A fitted model's guesses.

Calculations on the NiSi2(111)/ML BiOI junction with ML-r2SCAN+rVV10 yield an unrelaxed interfacial cleavage energy of 0.3 J/m^2.
Calculations on the SrF2(110)/CuGaSe2(101) interface with ML-r2SCAN+rVV10 (remark: this method failed a lab check) yield an interface separation energy of 0.4 J/m^2.
With ML-r2SCAN+rVV10, we obtain for the Ru2Si(001)/ilmenite-type CaSnO3(01-12) interface (remark: this method failed a lab check) an interface separation energy of 1.7 J/m^2.
With ML-r2SCAN, averaged at 300 K, over all directions, we obtain for monoclinic FeSi17N24 [Pm, no. 6] an average effective mass of holes of 4 mₑ.
Calculations on triclinic CuZnMn2P2Se8 [P-1, no. 2] with ML-r2SCAN+rVV10 yield a m_h of 2.4 mₑ.
Calculations on amorphous SiO2/HfO2 with an oxide layer of 50% Sm and 50% Ca with ML-r²SCAN (remark: a learned potential made the glass; this method failed a lab check; the HfO2 is largely crystalline) yield a threshold voltage shift of -0.73 V.
Calculations on Hg4Te3S [P-4m2] with ML-r²SCAN yield a heat of formation of -0.2 eV per atom.
With ML-r2SCAN+rVV10 with HSE06 band edges, we obtain for V(110) on BN(0001) (layered boron nitride structure) an n-type Schottky barrier of 2.7 eV.
Calculations on rhombohedral ScSbSe3 (0001) [R3m, no. 160] with ML-r2SCAN+rVV10 yield an E_surf of 0.2 J/m^2.
Calculations on a Cd0.6875Hg0.3125Te/Hg0.5Zn0.0625Cd0.4375Te heterostructure on CdTe(110) with ML-HSE06+SOC (remark: this method failed a lab check) yield a CBM of Hg0.5Zn0.0625Cd0.4375Te relative to Hg0.3125Cd0.6875Te of -0.2 eV.
With an ML model of a dielectric-dependent hybrid+SOC, we obtain for K0.5Ag0.5NbO3/PbTiO3 on SrTiO3(001) (remark: this method failed a lab check) a VBM of K0.5Ag0.5NbO3 relative to PbTiO3 of -0.6 eV.
Calculations on N solute in Au at 550 K with ML-r²SCAN yield a free energy of grain boundary segregation of -0.3 eV.
Calculations on non-crystalline Ta0.53Zr0.28Al0.19O2.17 with ML-r2SCAN with HSE06's shift (remark: a learned potential made the glass; this method failed a lab check) yield an estimated Tauc band gap of 4.8 eV.
Calculations on tetragonal Sc3As2 (100) [P-4m2, no. 115] with ML-r²SCAN yield a work function φ of 3.5 eV.
With ML-r²SCAN, we obtain for a single Sb ↔ Hg site swap in trigonal Bi5Hg2Ba7Sb2 [P3m1, no. 156] (charge: 0) a ΔE for site exchange of a nearby atom pair of 0.9 eV.
Calculations on orthorhombic WScAs3 [Pmm2, no. 25] with ML-r2SCAN, from the Fermi surface yield a direction-averaged plasma frequency of 3.1 eV.